crystal & functional & remark & density (d) [g cm⁻³] \\
\hline
amorphous Hf44Si41Fe15 oxynitride with 50% N & ML-r²SCAN+rVV10 & a learned potential made the glass & 6.7 \\
a-Si$_{0.69}$Hf$_{0.31}$O$_{1.357}$N$_{0.429}$ & ML-r²SCAN+rVV10 & a learned potential made the glass & 4.6 \\
amorphous 32.4Li$_{2}$O-56.1SiO$_{2}$-11.5B$_{2}$O$_{3}$ (mol%) & ML-r²SCAN+rVV10 & a learned potential made the glass & 2.3 \\
amorphous Sb13Sn7Se80 & ML-r²SCAN+rVV10 & a learned potential made the glass & 4.7 \\